rhombohedral Y4BaSrS8 [R3m, No. 160] / ML-r2SCAN+rVV10 / valence-band hole effective mass 2.0 mₑ
trigonal Sc3CuO6 [P-31m, No. 162] / ML-r2SCAN / valence-band hole effective mass 3.0 mₑ
Lu2HgSiO6 [P-1] / ML-r2SCAN+rVV10 / valence-band hole effective mass 3 mₑ
tetragonal HfSi4Ge3Te3O12 [P4/mmm, No. 123] / ML-r2SCAN / valence-band hole effective mass 0.9 mₑ
triclinic SnSr4N4 [P-1, No. 2] / ML-r2SCAN+rVV10 / valence-band hole effective mass 2.4 mₑ
cubic cesium hexafluorostannate(IV) [Fm-3m, No. 225] / ML-r2SCAN+U / valence-band hole effective mass 17 mₑ
TlSeO2F [P21/m] / ML-r2SCAN+rVV10 / valence-band hole effective mass 1.6 mₑ
trigonal Zn2Cs2Ge2O7 [P-31m, No. 162] / ML-r2SCAN / valence-band hole effective mass 4 mₑ
orthorhombic NpY3O8 [Cmcm, No. 63] / ML-r2SCAN / valence-band hole effective mass 2.2 mₑ
monoclinic ScGdRbCsF8 [P21, No. 4] / ML-r2SCAN / valence-band hole effective mass 34 mₑ
rhombohedral GaSr2SbO6 [R-3, No. 148] / ML-r2SCAN / valence-band hole effective mass 1.8 mₑ
orthorhombic BaOCNBr [Pnma, No. 62] / ML-r2SCAN / valence-band hole effective mass 4 mₑ